# Approximate values from a learned model for possibly hypothetical materials

- SnMgSiO5 (11-1) (space group C2/c, no. 15), from the bulk band edges: ML-DFT-r2SCAN electron affinity 3.96 eV